# Learned estimates of DFT results for materials that may not exist

Calculations on Na2Y7HfMo2 [R-3m] with ML-PBEsol + SOC yield an intrinsic resistivity at 300 K of 88 μΩ cm.
Calculations on C13H13F3N2O2 [P-1] with ML-r2SCAN+rVV10 yield a conduction-band effective mass of 7 m0.
With ML-r2SCAN with HSE06 band edges, we obtain for Ag at the Sb position in BiSbO4 [P21/c, No. 14] (optimal growth conditions for forming the defect) (remark: further charges may be stable) a midgap formation energy of 2.8 eV.
With ML-PBEsol, we obtain for the (10-10) AuInN2 surface [P63/mmc, No. 194] a surface energy per unit area of 1.0 J/m^2.
Calculations on tellurium in platinum at 650 K with ML-r2SCAN yield a Gibbs free energy of grain boundary segregation of -0.7 eV.
Calculations on Sr6Al7AsP10 [C2221, No. 20] (temperature: 300) with ML-r2SCAN+rVV10 yield a κ_L (avg., isotopically pure, 300 K, r2SCAN-BTE) of 2.2 W/m-K.
With ML-r2SCAN, we obtain for Sm3Pd7Ga4 [Immm] a bulk elastic modulus of 119 GPa.
With ML-r2SCAN+rVV10, we obtain for Rb3Tl4HgH2Br11 [C2/m, No. 12] a conduction-band effective mass of 1.1 m0.
Calculations on AgW on amorphous SiO2 with ML-r2SCAN (remark: a learned potential made the glass; this method failed a lab check) yield a Φ_m,eff of 3.9 eV.
With ML-r2SCAN, we obtain for a neutral Ru vacancy in NbGa4AgRu3Au [Pmmm] (Ru-rich) an E_f of 0.8 eV.
Calculations on RuCuAl [P6322] with ML-r2SCAN yield an elastic shear modulus of 79 GPa.
Calculations on FeIO4 [Pbcn, No. 60] with ML-r2SCAN+U yield a conduction-band effective mass of 4 m0.
Calculations on ThNiGe2 [Cmcm, No. 63] with ML-r2SCAN yield a free-carrier plasma frequency of 3.8 eV.
With ML-r2SCAN with hybrid band edges, we obtain for an a-Si0.7Ti0.3O2 gate dielectric on 4H-SiC (remark: a learned potential made the glass; this method failed a lab check) a conduction band offset (Si0.7Ti0.3O2 relative to 4H-SiC) of 1.2 eV.
With ML-r2SCAN+rVV10, we obtain for Y2CuSb4 [P-1] a heat of formation of -0.8 eV/atom.
With ML-r2SCAN, we obtain for the interface between Zr3Ag and a-ZrO2 (remark: a learned potential made the glass) an unrelaxed W_sep of 3.6 J/m^2.